CdAl2Se4 [I-4] / ML-r2SCAN / mean linear thermal expansion at 300 K 7.7 ppm/K
Nb1 O4 Y1 [Im-3m, no. 229] / ML-r2SCAN, quasi-harmonic to first order / mean linear thermal expansion at 300 K by r2SCAN 5.9 10⁻⁶/K
Fe4 P12 Pr1 [Im-3, no. 204] / ML-r2SCAN / mean linear thermal expansion at 300 K 7.6 ppm/K
O8 Si3 Zr1 [P2/m, no. 10] / ML-r2SCAN, quasi-harmonic to first order / mean linear thermal expansion at 300 K by r2SCAN 3.4 10⁻⁶/K
Ga1 P1 S2 Zn2 [Cmc2_1, no. 36] / ML-r2SCAN+rVV10 / mean linear thermal expansion at 300 K 6.6 ppm/K
Cr2 Fe2 Ni4 Sc5 Y4 [I-4m2, no. 119] / ML-r2SCAN / mean linear thermal expansion at 300 K 11.1 ppm/K
P1 Ti1 [P6_3/mmc, no. 194] / ML-r2SCAN / mean linear thermal expansion at 300 K 8.3 ppm/K
perovskite CaRuO3 / ML-r2SCAN / mean linear thermal expansion at 300 K 7.8 ppm/K
Ga1 Y4 Zn3 [Pmm2, no. 25] / ML-r2SCAN / mean linear thermal expansion at 300 K 12.8 ppm/K
ordered Na0.25Li2.75As [Pm-3m, no. 221] / ML-r2SCAN+rVV10, quasi-harmonic to first order / mean linear thermal expansion at 300 K by r2SCAN 32.1 10⁻⁶/K
As1 O1 S7 Sc3 [R-3, no. 148] / ML-r2SCAN+U / mean linear thermal expansion at 300 K 11.1 ppm/K
Mg1 Ti1 [Cmme, no. 67] / ML-r2SCAN / mean linear thermal expansion at 300 K 13.2 ppm/K
As16 Co1 Ni3 Ru4 [P-31m, no. 162] / ML-r2SCAN, quasi-harmonic to first order / mean linear thermal expansion at 300 K by r2SCAN 8.7 10⁻⁶/K
MgCl2·H2O [Pnma, no. 62] / ML-r2SCAN, quasi-harmonic to first order / mean linear thermal expansion at 300 K by r2SCAN 24.5 10⁻⁶/K
B1 Be2 N4 P1 [Pmn2_1, no. 31] / ML-r2SCAN, quasi-harmonic to first order / mean linear thermal expansion at 300 K by r2SCAN 3.4 10⁻⁶/K
Hf1 K3 N4 [P-31m, no. 162] / ML-r2SCAN / mean linear thermal expansion at 300 K 20.7 ppm/K